Estimated by a model fitted to DFT

Fm-3m TiN(100) on R-3m RbTbS2(10-14); estimated r2SCAN+rVV10 (remark: this method failed a lab check: work of separation); interfacial work of separation 0.69 J/m^2
MoGe2(101) on a Ni(100) substrate; estimated r2SCAN+rVV10; interfacial work of separation 3.9 J/m^2
Au(100) on a Pt2B(0001) substrate; estimated r2SCAN+rVV10; interfacial work of separation 3.12 J/m^2
Ta2Si(211) on an Ag(100) substrate; estimated r2SCAN+rVV10; interfacial work of separation 2.7 J/m^2
Au(001) in contact with NbSi2(0001); estimated r2SCAN+rVV10 (remark: this method has passed no lab check, and failed one on pairs that react); interfacial work of separation 2.85 J/m^2
BiTi8O7(010) on a HgCdO2(11-1) substrate; estimated r2SCAN+rVV10 (remark: this method failed a lab check: work of separation); interfacial work of separation 2.07 J/m^2
SrCN2(01-12) on a Co3O4(100) substrate; estimated r2SCAN+rVV10; interfacial work of separation 1.51 J/m^2
CuAu(101) in contact with RuO2(101); estimated r2SCAN+rVV10 (remark: this method has passed no lab check, and failed one on pairs that react); interfacial work of separation 1.52 J/m^2
ErMg(100) on a Zr3O(10-11) substrate; estimated r2SCAN+rVV10; interfacial work of separation 2.61 J/m^2
HoTl(100) on a ScSe(100) substrate; estimated r2SCAN+rVV10; interfacial work of separation 1.74 J/m^2
AlInAs2(100) [zincblende (110)] on a ZnCr2O4(110) substrate; estimated r2SCAN+rVV10; interfacial work of separation 1.85 J/m^2
AlP(100) on a BaSrTi2O6(100) [perovskite (110)] substrate; estimated r2SCAN+rVV10; interfacial work of separation 1.42 J/m^2
Ta5N6(0001) on a Co2MnSi(111) substrate; estimated r2SCAN+rVV10; interfacial work of separation 3.11 J/m^2
P63/mmc Zr2InN(0001) on Pm-3m YPt3(111); estimated r2SCAN+rVV10; interfacial work of separation 4.34 J/m^2
Fm-3m Al(110) on P63/mmc CrSb(10-10); estimated r2SCAN+rVV10; interfacial work of separation 1.66 J/m^2
Co2FeAl(110) on a BaTe2(112) substrate; estimated r2SCAN+rVV10 (remark: this method failed a lab check: work of separation); interfacial work of separation 1.74 J/m^2
Nb(110) on a Nb3B4(001) substrate; estimated r2SCAN+rVV10; interfacial work of separation 4.23 J/m^2
Immm Nb3B4(001) on Pm-3m HfRu(110); estimated r2SCAN+rVV10; interfacial work of separation 4.63 J/m^2
C2/m Nb6C5(11-1) on Fm-3m ZrO2(111); estimated r2SCAN+rVV10 (remark: this method failed a lab check: work of separation); interfacial work of separation 1.92 J/m^2
MnPd(101) on a MgSiN2(100) substrate; estimated r2SCAN+rVV10 (remark: this method failed a lab check: work of separation); interfacial work of separation 2.13 J/m^2
HgIn(01-12) on a LiI(100) substrate; estimated r2SCAN+rVV10 (remark: this method failed a lab check: work of separation); interfacial work of separation 0.35 J/m^2
Li(100) on a Zr(10-10) substrate; estimated r2SCAN+rVV10; interfacial work of separation 1.75 J/m^2
In(101) on a ScCl3(0001) substrate; estimated r2SCAN+rVV10 (remark: this method failed a lab check: work of separation); interfacial work of separation 0.25 J/m^2
FeAl3Si2(100) on a MgCN2(01-12) substrate; estimated r2SCAN+rVV10 (remark: this method failed a lab check: work of separation); interfacial work of separation 0.64 J/m^2